{"compound": "Rb2Y2SnS6", "space_group": "#12", "method": "ML-r2SCAN+rVV10", "volume per atom [A^3/atom]": 28}
{"compound": "La2NTeI", "space_group": "I-4m2", "method": "ML-r2SCAN", "volume per atom [A^3/atom]": 31}
{"compound": "Si2InGa", "space_group": "#160", "method": "ML-r2SCAN", "volume per atom [A^3/atom]": 22}
{"compound": "Mg3V4Zn9Mo", "space_group": "#156", "method": "ML-r2SCAN", "volume per atom [A^3/atom]": 15}